Estimated by a model fitted to DFT

ML-r²SCAN+rVV10 run on Pt2Si(112) [I4/mmm] with a NbN(10-11) [P-6m2] overlayer finished: work of separation = 3.54 J/m²
ML-r²SCAN+rVV10 run on Ru(0001)/B-terminated MgB2(10−14) (remark: this method has passed no lab check, and failed one on pairs that react) finished: work of separation = 3.71 J/m²
ML-r²SCAN+rVV10 run on BaZrO3(110) [Pm-3m] with a Ge(100) [Fd-3m] overlayer finished: work of separation = 1.2 J/m²
ML-r²SCAN+rVV10 run on P-6m2 LiPd(10-10) on Pm-3m FeNi3(111) finished: work of separation = 3.43 J/m²
ML-r²SCAN+rVV10 run on Al(110) [Fm-3m] with a Hf3Si2(100) [P4/mbm] overlayer finished: work of separation = 3.25 J/m²
ML-r²SCAN+rVV10 run on P4/mmm TiAl(101) on P42/nmc HfO2(100) (remark: this method failed a lab check: work of separation) finished: work of separation = 1.76 J/m²
ML-r²SCAN+rVV10 run on Pr2O3(0001) [P-3m1] with a CaCd2Sb2(0001) [P-3m1] overlayer finished: work of separation = 0.88 J/m²
ML-r²SCAN+rVV10 run on P4/nmm InBi(102) on Immm Rb2PtS2(011) (remark: this method failed a lab check: work of separation) finished: work of separation = 0.33 J/m²